According to ML-r²SCAN+rVV10, Li(N2H4)2(BH4) (Pca21) has a hole effective mass of 8.7 mₑ.
According to an ML model of the study of adsorption in HSE06 (starting from r²SCAN's structures), a KInOS(102) slab (#24) has an energy of adsorption of NH3 from the Heyd–Scuseria–Ernzerhof (HSE06) functional of -0.97 eV.
At the ML-r2SCAN level, Hf₀.₉Zn₀.₁Ox glass (remark: a learned potential made the glass) shows a static dielectric constant of 19.1.
According to ML-r²SCAN+rVV10 with HSE06 band edges, Ta(110) in contact with rutile-type GeO2(110) has an n-type Schottky barrier of 0.49 eV.
At the ML-r²SCAN with HSE06 band edges level, GaN(000-1) covered by VSn2 (remark: this method failed a lab check) shows an n-type Schottky barrier of 1.52 eV.
According to ML-r2SCAN, a (103) slab of Mg-In-Ga compound MgIn4Ga4 (#123) has an electron work function of 3.99 eV.
At the ML-r²SCAN+rVV10 level, non-crystalline zinc silicon oxynitride (Si/(Zn+Si) = 0.45, N/(N+O) = 0.35) (remark: a learned potential made the glass) shows an E_form of -1.73 eV/atom.
At the ML-r2SCAN level, scandium gallium oxide (Sc3Ga5O12) (#2) shows a formation enthalpy of -2.76 eV/atom.